compound	symmetry	functional	reflectivity at 550 nm [%]
RhMgS3	P21/m	ML-r2SCAN+rVV10	36
intermetallic YV₂Zn₄	P3̄1m	ML-DFT-r2SCAN	55
intermetallic Ag₈AuAl₂	C2/m	ML-DFT-r2SCAN	73
intermetallic La₂IrBiGa₄	Amm2	ML-DFT-r2SCAN	52
intermetallic Nb₉Rh₄W	I4/mcm	ML-DFT-r2SCAN	65
intermetallic ZrIr	Pm3̄m	ML-DFT-r2SCAN	36
PdAsO₃	Pm3̄m	ML-r2SCAN+U	23
SrGe2In2	P21/m	ML-DFT-r2SCAN	55
intermetallic Ir₅AuTi₆	Immm	ML-DFT-r2SCAN	52
intermetallic IrNi	Cmcm	ML-DFT-r2SCAN	73
Mg2Ag3Pt4	C2/m	ML-DFT-r2SCAN	59
W₁₂Fe₄V₃Al₂Sc₁₅	R3̄m	ML-DFT-r2SCAN	55
Zn₂₂Al₂Mg₆DyCl₅	Immm	ML-DFT-r2SCAN	66
intermetallic ZrRh₂Ag	Pmmn	ML-DFT-r2SCAN	54
intermetallic Ag₃Au₄Cu	I4/mmm	ML-DFT-r2SCAN	77
thulium nickel germanide (TmNiGe₃)	Cmmm	ML-DFT-r2SCAN	54